HgGa2Se3S (space group P1) | ML-r2SCAN+rVV10 | elastic modulus c13: 29 GPa
Ti3AsCN (space group #164) | ML-r2SCAN | elastic modulus c13: 139 GPa
Ba3AgSn2 (space group #123) | ML-r2SCAN | elastic modulus c13: 20 GPa
nickel sulfate (NiSO4) (space group #63) | ML-r2SCAN | elastic modulus c13: 58 GPa
C7H13BrO2 (space group #2) | ML-r2SCAN+rVV10 | elastic modulus c13: 7 GPa
AgLi3S2 (space group #72) | ML-r2SCAN | elastic modulus c13: 26 GPa
Hf2LuS4 (space group #161) | ML-r2SCAN+rVV10 | elastic modulus c13: 59 GPa
Rh3Pb2O2 (space group R-3m) | ML-r2SCAN | elastic modulus c13: 92 GPa